All results below come from a machine-learned surrogate that estimates what the named method would give; none is a calculation or measurement. Some random noise has been added.

Next is Ni(001) on rock salt-structured MgO(001) with Cl at a dose of 1.4e15 cm^-2 between them (remark: not checked against measurements), where ML-r2SCAN puts the relaxed work of adhesion at 0.2 J m-2.
Density functional theory with ML-HSE06 puts the binding energy E_b for neutral defects (energy cost of separating the pair) for a complex of substitutional magnesium on the zirconium site and substitutional cobalt on the zirconium site in ordered Hf0.5Zr0.5O2 (Pc, atomically ordered alloy) at 0.5 eV.
This section concerns an overlayer of Rh(111) on Al2O3(0001) (corundum type) with 11.5 H atoms per square nanometre at the buried interface (remark: not checked against measurements), whose work of separation (relaxed, with the impurity staying on whichever surface gives the lower energy) in ML-r2SCAN is about 0.5 J m-2.
The work of separation (relaxed separated slabs minus the joined interface, per unit area, with the impurity on its preferred side) that ML-r2SCAN assigns to Au(001) on caesium chloride-structured RuSi(110) with H at a dose of 1.3e15 cm^-2 between them (remark: not checked against measurements) is 0.8 J m-2.
The short answer is that the ML-HSE06 trapping energy (energy released when the neutral cluster binds one more neutral interstitial) for an interstitial Cl atom attached to the dopant-decorated vacancy Se4V in silicon-I is 1.3 eV.
What does ML-r2SCAN+rVV10 give for the relaxed work of separation (cost per unit area of detaching the film, with the impurity on the more favourable face) of the interface between Cr(110) and orthorhombic perovskite-structured YAlO3(001) containing F at 0.83 monolayer coverage (remark: this method failed a lab check: a work of adhesion's change between two substrates)? about 0.8 J m-2.
For a system consisting of a defect pair of the lithium interstitial and gold on a lattice site in elemental silicon (Si), the ML-HSE06 Eb (energy cost of separating the pair) for neutral defects is about 1.4 eV.
Turning to one Li atom in an interstitial position at the plane of contact between a-Mg0.8Al0.2O1.1 and Si(001) (remark: an idealized interface; a learned potential made the glass), the ML-r2SCAN best-site segregation energy amounts to -1.8 eV.
Turning to a layer of TiN(001) on a substrate of MnP-structured PtSi(011) with 5.1 Mn atoms per square nanometre sandwiched between them (remark: this method has passed no lab check, and failed one on pairs that react), the ML-r2SCAN+rVV10 interfacial work of separation amounts to 2.84 J m-2.
In this work, the relaxed work of separation (cost per unit area of detaching the film, with the impurity on the more favourable face) for the Mo(110)/rock salt-structured ZrN(110) boundary decorated with Si at an areal density of 4.5 nm^-2 (remark: this method has passed no lab check, and failed one on pairs that react) at the ML-r2SCAN+rVV10 level is 3.57 J m-2.
Result for a defect pair of Bi replacing Si and vanadium replacing Ge in zinc-blende Si0.5Ge0.5 (F-43m, an ordered alloy), ML-HSE06 level, E_b (positive means attraction) for neutral pair from neutral constituents: 1.1 eV.
Evaluating the pair binding energy (isolated defects minus complex) for neutral pair from neutral constituents for a pair made of a silicon dopant on a germanium site and a chlorine dopant on an oxygen site in rutile germanium dioxide (P42/mnm) with ML-HSE06 gives 1.04 eV.
In the ML-r2SCAN description of PtIn2 on Si(111) with Zn occupying one Si site at the interface (remark: an idealized interface), the interface segregation energy (lowest-energy interface site minus semiconductor bulk site) is -2.04 eV.
The entry for interstitial Ag next to interstitial Mo in cubic Y2O3 (Ia-3) records the ML-HSE06 pair binding energy (neutral defects, isolated defects minus complex) as 0.42 eV.
We consider substitutional Zn at an interface site in the YPd3/Ge(001) stack (remark: an idealized interface), for which the ML-r2SCAN segregation energy (best interface site versus semiconductor bulk, negative values favour pile-up) is -0.2 eV.
The ML-r2SCAN prediction for the relaxed adhesion energy (work per area to split the interface, minimized over which surface keeps the impurity) of TiN(001) deposited over F at 2.3 atoms per nm² on ZrO2(-111) (baddeleyite type) (remark: not checked against measurements) is 0.8 J m-2.
The ML-HSE06 complex binding energy (neutral defects, positive means attraction) for a bromine-on-oxygen substitution adjacent to the chromium interstitial in rutile TiO<sub>2</sub> (No. 136) is about -0.3 eV.
Entry for substitutional Se on the Si site at the plane of contact between a-Tm0.7Al0.3O0.91N0.39 and SiGe3(001) (remark: an idealized interface; a learned potential made the glass): ML-r2SCAN segregation energy (energy change on moving the dopant from inside the semiconductor to its most stable interface site) = about -2.7 eV.
